MgTa13ZnMo3Pt2 (space group Pmmm) was studied in ML-r2SCAN, from the Fermi surface, where its average plasma frequency ω_p equals 3.20 eV.
InGaP2 (110) contacted by Ta3B4 was studied in ML-r2SCAN meta-GGA, where its specific interfacial energy equals 1.53 J/m^2.